{"compound": "IrO₂/SiGe (110) Schottky contact", "method": "ML-DFT-r2SCAN", "interfacial energy [J/m2]": -4.89}
{"compound": "HfSn on GaN(0001)", "method": "ML-DFT-r2SCAN", "interfacial energy [J/m2]": -0.43}
{"compound": "V/AlGaN₂ (10-10) Schottky contact", "method": "ML-DFT-r2SCAN", "interfacial energy [J/m2]": 0.38}
{"compound": "ZrBi/β-Ga₂O₃ (-201) Schottky contact", "method": "ML-DFT-r2SCAN", "interfacial energy [J/m2]": -3.01}
{"compound": "VSn₂/c-BN (110) Schottky contact", "method": "ML-DFT-r2SCAN", "interfacial energy [J/m2]": 3.45}
{"compound": "W5Si3 on InP(001)", "method": "ML-DFT-r2SCAN", "interfacial energy [J/m2]": 1.27}
{"compound": "SrSi/CdS (0001) Schottky contact", "method": "ML-DFT-r2SCAN", "interfacial energy [J/m2]": -2.00}
{"compound": "CoAl/3C-SiC (110) Schottky contact", "method": "ML-DFT-r2SCAN", "interfacial energy [J/m2]": 2.55}
{"compound": "AuGa/4H-SiC (0001) Schottky contact", "method": "ML-DFT-r2SCAN", "interfacial energy [J/m2]": 1.57}
{"compound": "Ti₃Pd₅/SiGe (110) Schottky contact", "method": "ML-DFT-r2SCAN", "interfacial energy [J/m2]": 0.04}
{"compound": "NiB/InP (110) Schottky contact", "method": "ML-DFT-r2SCAN", "interfacial energy [J/m2]": 0.89}
{"compound": "ErAs/Ge (001) Schottky contact", "method": "ML-DFT-r2SCAN", "interfacial energy [J/m2]": 0.88}
{"compound": "Ta₂C/InP (110) Schottky contact", "method": "ML-DFT-r2SCAN", "interfacial energy [J/m2]": 1.06}
{"compound": "NiSi₂/GaAs (110) Schottky contact", "method": "ML-DFT-r2SCAN", "interfacial energy [J/m2]": 0.98}
{"compound": "V5Si3 on diamond(001)", "method": "ML-DFT-r2SCAN", "interfacial energy [J/m2]": 4.24}
{"compound": "PtTe/InGaAs₂ (001) Schottky contact", "method": "ML-DFT-r2SCAN", "interfacial energy [J/m2]": 0.57}
{"compound": "YNi₃/GaSb (001) Schottky contact", "method": "ML-DFT-r2SCAN", "interfacial energy [J/m2]": -0.10}
{"compound": "ZrRu/AlSb (110) Schottky contact", "method": "ML-DFT-r2SCAN", "interfacial energy [J/m2]": 0.65}
{"compound": "Er/Cd₂SeTe (001) Schottky contact", "method": "ML-DFT-r2SCAN", "interfacial energy [J/m2]": -2.60}
{"compound": "Au₂Pb/ZnO (000-1) Schottky contact", "method": "ML-DFT-r2SCAN", "interfacial energy [J/m2]": 0.73}
{"compound": "MgLa/c-BN (110) Schottky contact", "method": "ML-DFT-r2SCAN", "interfacial energy [J/m2]": 2.45}
{"compound": "TiZn3 on SiGe(110)", "method": "ML-DFT-r2SCAN", "interfacial energy [J/m2]": 0.61}
{"compound": "PtSb/SiGe (001) Schottky contact", "method": "ML-DFT-r2SCAN", "interfacial energy [J/m2]": 0.23}
{"compound": "Er/β-Ga₂O₃ (100) Schottky contact", "method": "ML-DFT-r2SCAN", "interfacial energy [J/m2]": -6.94}
{"compound": "Ir₂Si/InGaP₂ (001) Schottky contact", "method": "ML-DFT-r2SCAN", "interfacial energy [J/m2]": 0.73}
{"compound": "YH₂/4H-SiC (0001) Schottky contact", "method": "ML-DFT-r2SCAN", "interfacial energy [J/m2]": 1.55}
{"compound": "FeNi₃/6H-SiC (000-1) Schottky contact", "method": "ML-DFT-r2SCAN", "interfacial energy [J/m2]": 1.95}
{"compound": "CaMg2 on AlP(001)", "method": "ML-DFT-r2SCAN", "interfacial energy [J/m2]": -0.35}
{"compound": "YH2 on InGaP2(001)", "method": "ML-DFT-r2SCAN", "interfacial energy [J/m2]": -0.71}
{"compound": "ErSi on SiGe(001)", "method": "ML-DFT-r2SCAN", "interfacial energy [J/m2]": 0.86}
{"compound": "W2B on 4H-SiC(000-1)", "method": "ML-DFT-r2SCAN", "interfacial energy [J/m2]": 2.84}
{"compound": "MoN on ZnS(001)", "method": "ML-DFT-r2SCAN", "interfacial energy [J/m2]": -2.09}